Estimates, from a fitted model

Each compound, then its ML-estimated incompressibility [gigapascals]
BaZn(CO3)2 | 68
PbCo3N [No. 221] | 159
CdGe0.8Sn0.2O3 | 139
InZr2N | 157
Ru0.2Ir0.8 | 338
Cr4YbLiS8 | 83